ML-r²SCAN predicts that Al$_{5}$Ni$_{5}$SrBa (Amm2) has a smallest intraband plasma frequency of 2.2 eV.

ML-HSE06 gives PtWBaO$_{6}$ (P-31c) an optical reflectivity at photon energies below E$_{g}$ of 0.12.

ML-r2SCAN+rVV10 predicts that Li2HgKTe3S (Cm) has a predicted band-gap deformation potential dE_g/d ln V of 0.5 eV.

ML-r²SCAN gives Cu$_{5}$MgY$_{4}$ (P-6) an absorption cross section per unit volume of a small sphere in water from 700 to 1350 nm of 5.5 μm²/μm³.